Machine-learning estimates, not calculations

When the nearest-neighbour configuration of Ga at a site normally held by O and Ba at a site normally held by Zr in baddeleyite (ZrO2) is calculated with surrogate HSE06 (remark: shallow levels aren't counted), the energy of the +5/+3 transition above the valence band top is 0.87 eV.